Rough figures, taken from calculations and perturbed at random

{"compound": "wurtzite GaN", "space_group": "P63mc", "system": "Si on Ga's site next to Sn on Ga's site", "method": "approximate HSE06", "complex binding energy ((Si_Ga–Sn_Ga)•• formed from Si_Ga• + Sn_Ga•, positive = bound) [eV]": -0.81}